Estimates for ideal, clean interfaces

[ML-predicted r2SCAN+rVV10] film of Nb3Te4(10-10) [P6_3/m] on Li3P(0001) [P6_3/mmc] (remark: this method failed a lab check: work of separation): ideal work of separation = 0.95 J/m²
[ML-predicted r2SCAN+rVV10] R-3m Al4C3(0001) on P63/mmc GaSe(0001): ideal work of separation = 0.32 J/m²
[ML-predicted r2SCAN+rVV10] P63/mmc BaAgP(0001) on Fd-3m Ge(111): ideal work of separation = 0.78 J/m²
[ML-predicted r2SCAN+rVV10] film of VTc(100) [Pm-3m] on NiB(010) [Cmcm]: ideal work of separation = 5.38 J/m²
[ML-predicted r2SCAN+rVV10] Fm-3m PbS(110) on Pmmm KAuO2(001): ideal work of separation = 0.28 J/m²
[ML-predicted r2SCAN+rVV10] film of RuAl(110) [Pm-3m] on Co(100) [Fm-3m]: ideal work of separation = 4.57 J/m²
[ML-predicted r2SCAN+rVV10] film of Na(100) [Im-3m] on TbAs(100) [Fm-3m]: ideal work of separation = 0.93 J/m²
[ML-predicted r2SCAN+rVV10] film of YIr2(100) [Fd-3m] on Ni(100) [Fm-3m]: ideal work of separation = 3.86 J/m²
[ML-predicted r2SCAN+rVV10] film of IrSi(010) [Pnma] on ZnO(0001)A [P6_3mc] (remark: this method failed a lab check: work of separation): ideal work of separation = 2.77 J/m²
[ML-predicted r2SCAN+rVV10] film of CaCl2(110) [Pnnm] on MgF2(100) [P4_2/mnm]: ideal work of separation = 0.63 J/m²
[ML-predicted r2SCAN+rVV10] film of NbGe2(0001) [P6_222] on GeTe(111) [Fm-3m] (remark: this method failed a lab check: work of separation): ideal work of separation = 1.44 J/m²
[ML-predicted r2SCAN+rVV10] film of FeAs2(010) [Pnnm] on CuAlSe2(103) [I-42d]: ideal work of separation = 0.77 J/m²
[ML-predicted r2SCAN+rVV10] film of TiIr3(110) [Pm-3m] on NaCl(100) [Fm-3m] (remark: this method failed a lab check: work of separation): ideal work of separation = 0.64 J/m²
[ML-predicted r2SCAN+rVV10] film of FeNi3(110) [Pm-3m] on SiB3(010) [Imma] (remark: this method failed a lab check: work of separation): ideal work of separation = 3.85 J/m²
[ML-predicted r2SCAN+rVV10] Al(001) on LaInO3(001) (orthorhombic perovskite structure) (remark: this method failed a lab check: a work of adhesion's change between two substrates): ideal work of separation = 2.14 J/m²
[ML-predicted r2SCAN+rVV10] Mo(110) on SnO(001) (litharge structure) (remark: this method failed a lab check: a work of adhesion's change between two substrates): ideal work of separation = 1.73 J/m²
[ML-predicted r2SCAN+rVV10] film of TaC(100) [Fm-3m] on TmN(100) [Fm-3m] (remark: this method failed a lab check: work of separation): ideal work of separation = 1.48 J/m²
[ML-predicted r2SCAN+rVV10] film of TaP(101) [I4_1md] on PtSe2(0001) [P-3m1]: ideal work of separation = 1.07 J/m²
[ML-predicted r2SCAN+rVV10] film of BiVO4(010) [C2/c] on Rb2SnCl6(111) [Fm-3m]: ideal work of separation = 0.28 J/m²
[ML-predicted r2SCAN+rVV10] P21/c MoO2(010) on I4/mcm Mo5Si3(101): ideal work of separation = 2.49 J/m²
[ML-predicted r2SCAN+rVV10] film of BaO2(001) [I4/mmm] on B6O(01-12) [R-3m]: ideal work of separation = 3.17 J/m²
[ML-predicted r2SCAN+rVV10] film of Ta5Ge3(101) [I4/mcm] on Ba3SiO5(110) [I4/mcm] (remark: this method failed a lab check: work of separation): ideal work of separation = 2.34 J/m²
[ML-predicted r2SCAN+rVV10] Cmce CoGe2(110) on P63/mmc WS2(0001) (remark: this method failed a lab check: work of separation): ideal work of separation = 0.78 J/m²
[ML-predicted r2SCAN+rVV10] film of Ir3Ge7(110) [Im-3m] on GeTe(110) [Fm-3m] (remark: this method failed a lab check: work of separation): ideal work of separation = 1.42 J/m²
[ML-predicted r2SCAN+rVV10] film of Pa(110) [I4/mmm] on ZnO(0001)A [P6_3mc] (remark: this method failed a lab check: work of separation): ideal work of separation = 4.12 J/m²
[ML-predicted r2SCAN+rVV10] Pnnm PtO2(010) on P4/nmm BaHBr(001): ideal work of separation = 0.95 J/m²
[ML-predicted r2SCAN+rVV10] film of Mo3Ge(110) [Pm-3n] on BaTiO3(110) [P4mm] (remark: this method failed a lab check: work of separation): ideal work of separation = 2.14 J/m²
[ML-predicted r2SCAN+rVV10] film of Re(10-10) [P6_3/mmc] on TbTe(100) [Fm-3m]: ideal work of separation = 2.44 J/m²
[ML-predicted r2SCAN+rVV10] Pm-3m SrTl(100) on P-3m1 Pr2O2Se(01-11) (remark: this method failed a lab check: work of separation): ideal work of separation = 0.91 J/m²
[ML-predicted r2SCAN+rVV10] film of RbCaF3(110) [Pm-3m] on CaTiO3(001) [Pnma]: ideal work of separation = 1.02 J/m²
[ML-predicted r2SCAN+rVV10] film of InBi(102) [P4/nmm] on Zr3Al3C5(0001) [P6_3/mmc]: ideal work of separation = 1.34 J/m²
[ML-predicted r2SCAN+rVV10] film of Pt2B(0001) [P6_3/mmc] on WB2(10-12) [P6_3/mmc]: ideal work of separation = 3.65 J/m²